Machine-learning estimates, not calculations

1. hexagonal MoC(112̄0)/orthorhombic Si₂N₂O(010): ML-predicted r²SCAN+rVV10 (remark: this method failed a lab check: work of separation) work of separation 3.54 J/m²
2. P42/mbc SeO2(100) on R-3 ZnGeO3(0001): ML-predicted r²SCAN+rVV10 work of separation 0.42 J/m²
3. cubic Co₂MnAl(110)/cubic SrPd₂(100): ML-predicted r²SCAN+rVV10 work of separation 2.8 J/m²
4. tetragonal Mo₂N(001)/orthorhombic LaYO₃(001): ML-predicted r²SCAN+rVV10 (remark: this method failed a lab check: work of separation) work of separation 1.59 J/m²